Machine-learning estimates, not calculations

We ran ML-estimated r2SCAN+rVV10 on P63/mmc RhTe(10-10) on Pm-3m ScPd3(110) and found that its interface separation energy is 2.5 J m-2.
We ran ML-estimated r2SCAN+rVV10 on AuSn(10-10) covered by IrGe(011) and found that its interface separation energy is 2.1 J m-2.